Surrogate-model predictions

Calculations on the Mn_Hf-Coᵢ associate in monoclinic HfO₂ (space group P2₁/c, No. 14) with ML-DFT-HSE06 (remark: shallow levels aren't counted) yield a (+3/+2) thermodynamic transition level above the valence band edge of 0.84 eV. Calculations on Ga on C's site next to N on C's site in 4H-SiC (space group P63mc) with ML-estimated DFT-HSE06 yield an association energy (neutral pair from neutral constituents, energy cost of separating the pair) of 2.71 eV. Calculations on the Cl_O-Li_Zr associate in baddeleyite (ZrO₂) with ML-DFT-HSE06 yield an association energy (Fermi level at the host's own trapped hole's level, energy cost of separating the pair) of 1.16 eV. Calculations on the Nb_Al-Niᵢ associate in α-Al₂O₃ (space group R3̄c, No. 167) with ML-DFT-HSE06 yield an association energy ((Nb_Al–Niᵢ)⁺³ from Nb_Al⁺² + Niᵢ⁺¹, energy cost of separating the pair) of -0.77 eV. Calculations on F on N's site next to interstitial Ga in wurtzite GaN (space group P63mc) with surrogate DFT-HSE06 yield an association energy (neutral pair from neutral constituents, energy cost of separating the pair) of 1.93 eV. Calculations on Se on As's site next to Si on Ga's site in zinc-blende GaAs (space group F-43m) with ML-estimated DFT-HSE06 yield an association energy ((Se_As–Si_Ga)⁰ from Se_As⁺¹ + Si_Ga⁺¹ + 2 e⁻, energy cost of separating the pair) of -0.1 eV.